{"compound": "Au(SO3)Br", "space_group": "P-1", "method": "ML-r2SCAN+rVV10 shifted to the HSE06 gap", "estimated onset above band gap [eV]": 0.18}
{"compound": "orthorhombic La₂Te₂O", "space_group": "Cmc2₁, #36", "method": "ML-r2SCAN+rVV10", "isochoric specific heat at 298 K [J/(g K)]": 0.21}
{"compound": "trigonal ZrNb₂P₃", "space_group": "P-3m1, #164", "method": "ML-r²SCAN", "interband ε2 (0.75 eV)": 47}
{"compound": "monoclinic La₅YGe₄", "space_group": "P2₁/m, #11", "method": "ML-r²SCAN", "reflectance (450 nm) [%]": 46}